Machine-learning estimates, not calculations

Compound & Functional & Remark & Result \\
\hline
P-6m2 TaN(10-10) on F-43m ZnSe(110) & ML-predicted r²SCAN+rVV10 & this method failed a lab check: work of separation & ideal work of separation (W_sep) 0.42 J m-2 \\
CoAl(110) on B-ended ScB2(11−21) (aluminium diboride structure) & ML-predicted r²SCAN+rVV10 & this method has passed no lab check, and failed one on pairs that react & separation work 4.1 J m-2 \\
L10 NbIr(110)/tetragonal TiH₂(112) interface & ML-predicted r²SCAN+rVV10 & - & ideal work of separation (W_sep) 3.34 J m-2 \\
cubic LaZn(100)/fcc Pd(111) interface & ML-predicted r²SCAN+rVV10 & - & ideal work of separation (W_sep) 4.12 J m-2 \\
rutile RuO₂(100)/tetragonal TaP(001) interface & ML-predicted r²SCAN+rVV10 & - & ideal work of separation (W_sep) 4.77 J m-2 \\
P4/nmm HfSiS(001) on C2/c NdB3O6(10-1) & ML-predicted r²SCAN+rVV10 & this method failed a lab check: work of separation & ideal work of separation (W_sep) 0.44 J m-2 \\
hexagonal Sr(10-10)/cubic LuPd(111) interface & ML-predicted r²SCAN+rVV10 & - & ideal work of separation (W_sep) 1.77 J m-2 \\
fcc Au(110)/orthorhombic PtGe(001) interface & ML-predicted r²SCAN+rVV10 & - & ideal work of separation (W_sep) 2.16 J m-2 \\